At the ML-r²SCAN level, the (1 1 0) surface of Dion–Jacobson RbLaTa2O7 shows a valence band maximum below the vacuum level of 5.8 eV.

At the ML-r²SCAN level, the (3 2 1) surface of La4Pd12Si [Im-3m] shows a r2SCAN E_ad(NH3) of -0.9 eV.

At the ML-r²SCAN+rVV10 level, the (1 1 0) surface of Lu3In2TeSe3 [P42nm] shows an E_vac − E_F of 3.5 eV.

At the ML-HSE06+SOC level, Al0.8125Ga0.1875As/Zn0.875Mg0.125Se on AlP(001) (remark: this method failed a lab check) shows an E_c(Zn0.875Mg0.125Se) - E_c(Al0.8125Ga0.1875As) of 0.1 eV.

At the ML-r²SCAN level, YPd2Cu3 [P6/mmm] shows an estimated bandgap energy of 0.0 eV.

According to ML-r²SCAN, the (3 1 4) surface of V6IrPt [I4/mmm] has a surface formation energy of 3.0 J/m².

At the ML-r²SCAN with hybrid band edges level, a-Al0.8Y0.2O1.09N0.27 deposited on InGaP2 (remark: a learned potential made the glass; this method failed a lab check) shows an E_c(Al0.8Y0.2O1.09N0.27) - E_c(InGaP2) of 1.9 eV.

According to ML-r²SCANh, CeAu2ScS4 [Pmc21] has a static k value of 17.

At the ML-r²SCAN level, VCoSi on Si(001) shows an interface energy per unit area of 1.7 J/m².

At the ML-HSE06 level, amorphous SiMgON (33.2 at.% Si, 2.9 at.% Mg, 53 at.% O and 10.9 at.% N) (remark: a learned potential made the glass) shows an estimated energy gap including band tails of 4.9 eV.

According to ML-HSE06 with spin-orbit coupling where it matters, over all directions, Mg4CaO5 [Cmc21] has a m_e* of 0.4 m0.

At the ML-r²SCAN level, Al2N [I41/amd] shows a bulk resistivity at room temperature of 15 μΩ·cm.